Compound  Method  Remark  W_sep [J/m²]
Zr(10-10) (P6_3/mmc) on an InF3(10-14) (R-3c) substrate, coincidence cell 2  ML-r2SCAN+rVV10  this method failed a lab check  4.04